Machine-learning estimates, not calculations

Calculations on P63/mmc PtSn(10-10) on Fm-3m ThP(100) with estimated r2SCAN+rVV10 yield a work of separation W_sep of 1.61 J/m2. Calculations on the orthorhombic titanium digermanide (111)/rhombohedral nickel subsulfide (10-11) interface with estimated r2SCAN+rVV10 yield a work of separation W_sep of 1.34 J/m2. With estimated r2SCAN+rVV10, we obtain for the cubic scandium monosulfide (100)/hexagonal Hf5Si3(10-10) interface a work of separation W_sep of 2.23 J/m2. Calculations on the hexagonal hafnium(10-11)/orthorhombic cobalt digermanide (110) interface with estimated r2SCAN+rVV10 yield a work of separation W_sep of 4.3 J/m2. Calculations on the orthorhombic barium chloride (100)/cubic cadmium telluride (100) interface with estimated r2SCAN+rVV10 yield a work of separation W_sep of 0.45 J/m2. With estimated r2SCAN+rVV10, we obtain for the fcc silver(110)/orthorhombic ruthenium diphosphide (010) interface (remark: this method failed a lab check: work of separation) a work of separation W_sep of 1.74 J/m2. Calculations on the hexagonal palladium monotelluride (10-10)/hexagonal tantalum disulfide (0001) interface with estimated r2SCAN+rVV10 yield a work of separation W_sep of 0.37 J/m2. Calculations on the cubic LaPt2(110)/C-type praseodymium(III) oxide (110) interface with estimated r2SCAN+rVV10 (remark: this method failed a lab check: work of separation) yield a work of separation W_sep of 1.75 J/m2. With estimated r2SCAN+rVV10, we obtain for the orthorhombic FeAl6(001)/titanium dioxide (100) (P4_2/mnm) interface (remark: this method failed a lab check: work of separation) a work of separation W_sep of 1.35 J/m2. Calculations on Fm-3m Co2FeGa(100) on Im-3m Ir3Ge7(100) with estimated r2SCAN+rVV10 yield a work of separation W_sep of 3.12 J/m2. With estimated r2SCAN+rVV10, we obtain for the orthorhombic hafnium pentatelluride (010)/cubic strontium fluoride (111) interface (remark: this method failed a lab check: work of separation) a work of separation W_sep of 0.19 J/m2. Calculations on the B2 TbMg(110)/fcc copper(111) interface with estimated r2SCAN+rVV10 yield a work of separation W_sep of 2.73 J/m2.